Q: What does ML-r²SCAN+rVV10 give for Y$_{4}$Sc$_{2}$Te$_{9}$ in Cmcm?
A: The pressure coefficient of the band gap dE_g/dP is -59 meV/GPa.

Task: estimate the ML-r²SCAN+rVV10 result for SrAg$_{2}$SiSe$_{3}$S in P1.
Answer: pressure coefficient of the band gap dE_g/dP -34 meV/GPa

Task: estimate the ML-r²SCAN+rVV10 result for C$_{4}$H$_{7}$K$_{3}$O$_{12}$P$_{2}$ in P$\bar{1}$.
Answer: pressure coefficient of the band gap dE_g/dP -3 meV/GPa

Q: What does ML-DFT (r2SCAN) give for LaGaN$_{2}$ in I$\bar{4}$2d?
A: The pressure coefficient of the band gap dE_g/dP is -1 meV/GPa.

Task: estimate the ML-DFT (r2SCAN) result for Ca3(BiH4)3(BiO3) in Cmc21.
Answer: pressure coefficient of the band gap dE_g/dP -68 meV/GPa

Q: What does ML-DFT (r2SCAN) give for NaBiCuF6 in C2/c?
A: The pressure coefficient of the band gap dE_g/dP is -34 meV/GPa.

Task: estimate the ML-r²SCAN+rVV10 result for BaGeS2 in Pmc21.
Answer: pressure coefficient of the band gap dE_g/dP -15 meV/GPa

Q: What does ML-r²SCAN+rVV10 give for InSe$_{2}$ in C2/m?
A: The pressure coefficient of the band gap dE_g/dP is 2 meV/GPa.

Task: estimate the ML-DFT (r2SCAN) result for SrIn2S4 in P21/c.
Answer: pressure coefficient of the band gap dE_g/dP 29 meV/GPa

Q: What does ML-r²SCAN+rVV10 give for K$_{2}$S$_{2}$ in P$\bar{6}$2m?
A: The pressure coefficient of the band gap dE_g/dP is 15 meV/GPa.

Q: What does ML-DFT (r2SCAN) give for RbHO in Pnma?
A: The pressure coefficient of the band gap dE_g/dP is 183 meV/GPa.

Task: estimate the ML-DFT (r2SCAN) result for CaSn(AsO$_{4}$)$_{2}$ in P1.
Answer: pressure coefficient of the band gap dE_g/dP 53 meV/GPa

Q: What does ML-r²SCAN+U give for ZnFeAs$_{2}$O$_{7}$ in P2$_{1}$/c?
A: The pressure coefficient of the band gap dE_g/dP is -8 meV/GPa.

Task: estimate the ML-DFT (r2SCAN) result for Ra2PO2N2H in Pnma.
Answer: pressure coefficient of the band gap dE_g/dP 85 meV/GPa

Q: What does ML-r²SCAN+rVV10 give for Cu$_{2}$Ge$_{3}$IrOs$_{3}$Br$_{6}$ in P$\bar{1}$?
A: The pressure coefficient of the band gap dE_g/dP is -17 meV/GPa.

Task: estimate the ML-r²SCAN+rVV10 result for Sb$_{2}$S$_{3}$ in R$\bar{3}$m.
Answer: pressure coefficient of the band gap dE_g/dP -143 meV/GPa

Q: What does ML-r²SCAN+U give for SrMg$_{3}$Pd$_{4}$F$_{24}$ in P2$_{1}$/m?
A: The pressure coefficient of the band gap dE_g/dP is 14 meV/GPa.

Q: What does ML-r²SCAN+rVV10 give for C$_{24}$H$_{26}$Cl$_{2}$Bi$_{4}$O$_{12}$ in P2/c?
A: The pressure coefficient of the band gap dE_g/dP is -98 meV/GPa.

Q: What does ML-DFT (r2SCAN) give for Be4SiC3 in R-3m?
A: The pressure coefficient of the band gap dE_g/dP is -1 meV/GPa.

Task: estimate the ML-DFT (r2SCAN) result for TiTa(AsO$_{4}$)$_{3}$ in R3c.
Answer: pressure coefficient of the band gap dE_g/dP 31 meV/GPa

Q: What does ML-DFT (r2SCAN) give for Cu2ZnSiSe2S2 in Fmm2?
A: The pressure coefficient of the band gap dE_g/dP is 57 meV/GPa.

Task: estimate the ML-r²SCAN+U result for NiRhTaO$_{6}$ in P4$_{2}$nm.
Answer: pressure coefficient of the band gap dE_g/dP -6 meV/GPa

Q: What does ML-r²SCAN+rVV10 give for O2Se8I3AsSn in Pna21?
A: The pressure coefficient of the band gap dE_g/dP is -54 meV/GPa.

Task: estimate the ML-DFT (r2SCAN) result for BaCaMgP2 in P3m1.
Answer: pressure coefficient of the band gap dE_g/dP -35 meV/GPa